Values estimated by a neural network for real and hypothetical materials (not calculations).

amorphous Sc71Ba15Y14 oxynitride with 16% N / ML-r²SCAN with HSE06's shift (remark: a learned potential made the glass; this method failed a lab check) / predicted Tauc gap 3.73 eV
hexagonal Li₃As (0001) deposited on rhombohedral Ga₇Te₁₀ (011̄2) / ML-r²SCAN+rVV10 with HSE06 band edges / valence offset (film less substrate) 0.43 eV